Machine-learning estimates, not calculations

* film of hexagonal MoS₂(0001) on rhombohedral BaTiO₃(112̄0): ML-estimated r2SCAN+rVV10 interface separation energy 0.39 J/m²
* P21/c Ag2SiS3(001) on Immm Na2PtO2(010): ML-estimated r2SCAN+rVV10 interface separation energy 0.68 J/m²
* I4/mmm La2O2Te(101) on F-43m GaAs(111)A: ML-estimated r2SCAN+rVV10 interface separation energy 0.85 J/m²
* P63/mmc Zn(10-10) on Fm-3m PbS(111): ML-estimated r2SCAN+rVV10 (remark: this method failed a lab check: work of separation) interface separation energy 0.41 J/m²
* Cmcm SrSn(111) on P42/mnm IrO2(110): ML-estimated r2SCAN+rVV10 interface separation energy 2.64 J/m²
* film of Ca(110) on KH(110): ML-estimated r2SCAN+rVV10 (remark: this method failed a lab check: work of separation) interface separation energy 0.77 J/m²
* film of BiSe₂(101̄) on CaAgP(101̄0): ML-estimated r2SCAN+rVV10 interface separation energy 1.77 J/m²
* film of AlP(111)B on CdF₂(111): ML-estimated r2SCAN+rVV10 interface separation energy 1.85 J/m²